Approximate values from a learned model for materials that may not exist:

1. interface of PbSnO3 with LaAl0.25Lu0.75O3 grown on PbSnO3(001): an ML model of a dielectric-dependent hybrid with spin–orbit coupling (remark: this method failed a lab check) electron barrier from the first layer into the second 3.26 eV
2. Zr5Pt4Rh [No. 155]: ML-r2SCAN shear modulus 38.2 GPa
3. La3Ni2B2N3 [No. 139], B and Ni on each other's sites, charge: 0: ML-r2SCAN energy to exchange two nearby atoms 1.99 eV
4. Co64Ge5Ni10P21 metallic glass: ML-r2SCAN (remark: a learned potential made the glass; the modulus is about 15% above a fully relaxed glass's) Young's modulus 156 GPa
5. PdSe [No. 84], sulfur at an interstitial site (S_i): an ML model of the study of a defect (r2SCAN, against HSE06's band edges) (remark: further charges may be stable) defect's formation energy in mid-gap, under the growth that favours it 1.22 eV
6. NaCe2Zn2AgF14 [No. 2]: ML-HSE06 electronic permittivity 2.71
7. Al0.375Ga0.625N/Mg0.375Zn0.625O on GaN(10−10): ML-HSE06 with spin–orbit coupling (remark: this method failed a lab check) electron barrier from the first layer into the second -0.27 eV
8. Ra3Si4P6 [No. 11]: ML-GW (G0W0 from r2SCAN) estimated band gap 1.46 eV
9. Rh4In5(105) surface [No. 139]: ML-r2SCAN surface energy 1.17 J/m2
10. MgGa2SnN4 [No. 31], temperature: 300: ML-r2SCAN mean lattice thermal conductivity with one isotope of each element at 300 K by the Boltzmann equation in r2SCAN 72 W/(m K)
11. Ni(111)/PbWO4(101) stack: ML-r2SCAN+rVV10 with HSE06 band edges electron barrier 1.97 eV
12. Ag2MgSiSe2S2(100) surface [No. 5]: ML-RPBE adsorption energy of CO by RPBE -0.21 eV
13. a-SiZrLaOxNy (Si:Zr:La = 65:21:14, O:N = 35:65): ML-r2SCAN+rVV10 (remark: a learned potential made the glass) formation energy -1.95 eV/atom
14. interface of KTa0.25Nb0.75O3 with CaSnO3 grown on SrTiO3(001): an ML model of a dielectric-dependent hybrid with spin–orbit coupling (remark: this method failed a lab check) hole barrier from the first layer into the second 0.68 eV
15. NaAlPH [No. 163]: ML-r2SCAN static permittivity 9.7
16. BaLaCu8Ag18 [P-31m]: ML-r2SCAN estimated band gap 0.00 eV
17. P63/mmc PdTe(10-10) on Pmc21 AlInN2(100) [wurtzite (11-20)], fit 3: ML-r2SCAN+rVV10 with HSE06 band edges (remark: this method failed a lab check) electron barrier 0.89 eV
18. Al(111) on NaCl(001) (rock salt structure): ML-r2SCAN+rVV10 with HSE06 band edges electron barrier 2.82 eV
19. YTeRh2 [No. 225]: ML-r2SCAN plasma frequency 4.10 eV
20. Sr0.5Pb0.5SnO3/Ba0.5Sr0.5Hf0.75Ti0.25O3 on LaAl0.5Y0.5O3(001): an ML model of a dielectric-dependent hybrid with spin–orbit coupling (remark: this method failed a lab check) hole barrier from the first layer into the second 0.74 eV
21. KCd2MnO4(OH)4 [P-1]: ML-r2SCAN (remark: without LO-TO splitting) top optical phonon 3725 cm-1
22. IrZn5 [No. 71]: ML-r2SCAN phonon-limited resistivity at 300 K 16.0 μΩ cm
23. Hf12PN15 [No. 146]: ML-HSE06 electronic permittivity 8.1
24. La3Ni2Zn4 [C2/m]: ML-r2SCAN estimated band gap 0.00 eV
25. a-SiAlScOxNy (Si:Al:Sc = 81:14:5, O:N = 94:6): an ML model of a learned potential density 2.36 g/cm³
26. Ba0.5Ca0.5Zr0.5Hf0.5O3/Ba0.5Sr0.5Zr0.5Sn0.5O3 on BaSnO3(001): an ML model of a dielectric-dependent hybrid with spin–orbit coupling (remark: this method failed a lab check) hole barrier from the first layer into the second 0.11 eV
27. Mg4MoIrW4O18(01-18) surface [No. 166]: ML-RPBE adsorption energy of H by RPBE -0.56 eV
28. HgSbTe(312) surface [No. 62]: ML-r2SCAN+rVV10 work function 4.62 eV
29. KCd(NO2)3(10-17) surface [No. 146]: ML-r2SCAN+rVV10 surface energy 0.37 J/m2
30. ZnWGaO4 [No. 15]: ML-r2SCAN+U and HSE06 electronic permittivity 4.60
31. Ni3S2(01-12) on trigonal GeO2(10-10): ML-r2SCAN+rVV10 with HSE06 band edges (remark: this method failed a lab check) electron barrier 1.83 eV
32. Ba5ZnIn2 [Pbam]: ML-r2SCAN+rVV10 energy of formation -0.33 eV/atom